Surrogate-model predictions

| Crystal | Method | Remark | Interfacial work of separation [J m-2] |
|---|---|---|---|
| P63/mmc Lu(10-11) on P63/mmc Mg(0001) | surrogate r2SCAN+rVV10 | - | 1.85 |
| interface between Zn(0001) and ZnGa2O4(001) | surrogate r2SCAN+rVV10 | this method failed a lab check: a work of adhesion's change between two substrates | 1.07 |
| I-42d MgSiAs2(100) on P63/mmc Sc2O2S(0001) | surrogate r2SCAN+rVV10 | - | 0.87 |
| P63/mmc Cr2AlC(0001) on Pm-3m RuAl(110) | surrogate r2SCAN+rVV10 | - | 5.58 |
| P4/mbm Nb3B2(100) on C2/m ZnV2O6(001) | surrogate r2SCAN+rVV10 | this method failed a lab check: work of separation | 2.35 |
| Fm-3m Au(110) on Pm-3m HfIr3(100) | surrogate r2SCAN+rVV10 | - | 4.18 |
| I41md NbP(001) on P4/nmm SnO(001) | surrogate r2SCAN+rVV10 | this method failed a lab check: work of separation | 1.71 |
| Pm-3m BaNbO3(100) on P6/mmm SrAg5(10-10) | surrogate r2SCAN+rVV10 | - | 1.18 |
| R-3m Y2C(0001) on R-3m Ti5Al2C3(0001) | surrogate r2SCAN+rVV10 | - | 2.81 |
| I4/mmm Gd2BiO2(103) on I4/mmm Ca4As2O(001) | surrogate r2SCAN+rVV10 | this method failed a lab check: work of separation | 0.78 |
| F-43m AlSb(110) on P63/mmc Na3As(0001) | surrogate r2SCAN+rVV10 | - | 0.39 |
| I41md NbP(101) on F-43m ZnSe(100) | surrogate r2SCAN+rVV10 | this method failed a lab check: work of separation | 1.71 |
| Cmcm CaAg(111) on P63/mmc NiAs(10-10) | surrogate r2SCAN+rVV10 | - | 1.92 |
| Im-3m Mo(100) on P63/m Si3N4(10-10) | surrogate r2SCAN+rVV10 | this method failed a lab check: work of separation | 3.36 |
| I4/mmm WSi2(101) on Pm-3m PdCu3(110) | surrogate r2SCAN+rVV10 | - | 3.43 |
| P63/mcm Zr5Al3C(10-10) on P63/mcm Zr5Si3(10-10) | surrogate r2SCAN+rVV10 | - | 4.15 |
| P-62m TaN(10-10) on Cmcm CrB(021) | surrogate r2SCAN+rVV10 | - | 5.32 |
| P-3m1 CaMg2As2(10-11) on R-3m RbTbS2(10-14) | surrogate r2SCAN+rVV10 | - | 0.67 |
| P4/mmm NbRu(101) on P63/mmc Nb2GaC(10-10) | surrogate r2SCAN+rVV10 | - | 3.65 |
| Pm-3m YZn(100) on Fm-3m LaTe(100) | surrogate r2SCAN+rVV10 | - | 1.29 |
| Fm-3m Ni(110) on P42/mnm V8N(110) | surrogate r2SCAN+rVV10 | - | 4.95 |
| Aem2 Ta3S2(010) on Fm-3m NaCl(100) | surrogate r2SCAN+rVV10 | this method failed a lab check: work of separation | 0.21 |
| P42/mnm MnO2(110) on Fm-3m Xe(110) | surrogate r2SCAN+rVV10 | - | 0.41 |
| Fm-3m KBr(100) on P63/mmc MoTe2(0001) | surrogate r2SCAN+rVV10 | - | 0.23 |